Machine-learning estimates, not calculations

ML-HSE predicts that C_O-F_O in ZnO (remark: shallow levels aren't counted) has a (0/+) level relative to the valence band maximum of 1.53 eV.
ML-HSE gives Sn_Hf-N_i in monoclinic HfO2 (remark: shallow levels aren't counted) a (5-/3-) level relative to the valence band maximum of 5.12 eV.
ML-estimated HSE gives Mo_Si-Sb_Si in Si (remark: shallow levels aren't counted) a (+/2+) level relative to the valence band maximum of 0.28 eV.
ML-HSE gives P_O-Zr_Ge in quartz-type GeO2 (remark: shallow levels aren't counted) a (+/2+) level relative to the valence band maximum of 1.83 eV.
ML-HSE predicts that V_P-Cu_i in GaP (remark: shallow levels aren't counted) has a (-/0) level relative to the valence band maximum of 1.7 eV.
ML-predicted HSE gives Si on O's site next to Zn on Si's site in HfSiO4 in I41/amd (remark: shallow levels aren't counted) a (0/2+) level relative to the valence band maximum of 3.35 eV.
surrogate HSE predicts that Be_Si-C_Si in quartz (SiO2) in P3221 (remark: shallow levels aren't counted) has a (2-/-) level relative to the valence band maximum of 3.59 eV.
ML-HSE gives Ca_Ga-Sc_In in InGaZnO4 in P2/m (modeled as an ordered alloy) (remark: shallow levels aren't counted) a (0/+) level relative to the valence band maximum of 0.24 eV.